## Pr₂EuAl₆Ga₃B₁₂O₃₆ in R3m, no. 160
ML-r2SCAN meta-GGA results
vibrational free energy (50 K): 106 meV/atom

## In₃GaO₆ in R3̄, no. 148
ML-r2SCAN meta-GGA results
vibrational free energy (50 K): 63 meV/atom

## KSrBO₃ in P2₁/c, no. 14
ML-r2SCAN meta-GGA results
vibrational free energy (50 K): 77 meV/atom

## ScCo₂In₂ in P6̄m2, no. 187
ML-r2SCAN meta-GGA results
vibrational free energy (50 K): 28 meV/atom

## ScMg(NH₃)₂(BH₄)₃ in P6₃/m, no. 176
ML-r2SCAN meta-GGA results
vibrational free energy (50 K): 208 meV/atom

## Hf₅ZnSn₃ in P6₃/mcm, no. 193
ML-r2SCAN meta-GGA results
vibrational free energy (50 K): 23 meV/atom

## BiRuTe in P2₁/c, no. 14
ML-r2SCAN meta-GGA results
vibrational free energy (50 K): 26 meV/atom

## TlCuZrS₃ in Cmcm, no. 63
ML-r2SCAN+rVV10 results
vibrational free energy (50 K): 31 meV/atom

## Dy₂Cu(SO₄)₂(TeO₃)₂ in P1̄, no. 2
ML-r2SCAN meta-GGA results
vibrational free energy (50 K): 79 meV/atom

## Tl₂InGaTe₄ in I4̄, no. 82
ML-r2SCAN+rVV10 results
vibrational free energy (50 K): 14 meV/atom

## MgGeAsP in I212121
ML-r2SCAN meta-GGA results
vibrational free energy (50 K): 41 meV/atom

## In₆Se₇ in P2₁/m, no. 11
ML-r2SCAN+rVV10 results
vibrational free energy (50 K): 20 meV/atom

## Fr₄CuTeO₆ in P1̄, no. 2
ML-r2SCAN meta-GGA results
vibrational free energy (50 K): 44 meV/atom

## CuRu3O12 in R3c
ML-r2SCAN meta-GGA results
vibrational free energy (50 K): 66 meV/atom

## Ba₃ZrO₅ in Immm, no. 71
ML-r2SCAN meta-GGA results
vibrational free energy (50 K): 43 meV/atom

## VMoTeSeS₂ in P3m1, no. 156
ML-r2SCAN+rVV10 results
vibrational free energy (50 K): 42 meV/atom